- cubic ScPt$_{3}$(111) covered by bct In(110): ML-r2SCAN+rVV10 (remark: this method failed a lab check) work of interfacial separation 2.63 J/m^2